Estimates from a network trained on simulations for materials that may not exist (not calculations)

[ML-r2SCAN meta-GGA] amorphous ZrO₂ with a CdMg metal gate (remark: a learned potential made the glass): unrelaxed work of separation = 1.73 J/m²
[ML-r2SCAN with hybrid band edges] amorphous Al₀.₉Ti₀.₁O₁.₅₅ on top of 3C-SiC (remark: a learned potential made the glass; this method failed a lab check): electron barrier = 2.04 eV
[ML-r2SCAN+rVV10] Mg4Pd5Sb4 in P-43m: formation energy = -0.63 eV per atom
[an ML model of a dielectric-dependent hybrid+SOC] interface of AgNbO₃ with LaScO₃, coherently strained to (001)-oriented BaSnO₃ (remark: this method failed a lab check): hole barrier from the first layer into the second = 0.79 eV
[ML-r2SCAN meta-GGA] amorphous ZrO₂ with a crystalline Pd₃Ir metal gate, interfacial oxygen 4.5 nm⁻² (remark: a learned potential made the glass): unrelaxed work of separation = 2.02 J/m²
[ML-r2SCAN meta-GGA] LuTa2B4Rh3W4 in P6/mmm: shear modulus = 142 GPa
[ML-HSE06 hybrid DFT] SiOSe in C2/m: formation energy = -1.66 eV per atom
[ML-r2SCAN meta-GGA] amorphous As71Ta24Sc5 oxide (remark: a learned potential made the glass): formation energy = -2.21 eV/atom
[ML-r2SCAN meta-GGA] a-Ge–Sb–Se–S (8 at.% Ge, 55 at.% Sb, 30 at.% Se and 7 at.% S) (remark: a learned potential made the glass): static dielectric constant = 33.1
[ML-r2SCAN+rVV10] AgSi₃S₂ in P3̄m1: bulk modulus = 56 GPa
[ML-r2SCAN+rVV10] HfSiS–single-layer GeSe interface: unrelaxed work of separation = 0.36 J/m²
[ML-r2SCAN+rVV10] amorphous Si99Cu1 oxynitride with 50% N (remark: a learned potential made the glass): Young's modulus = 164 GPa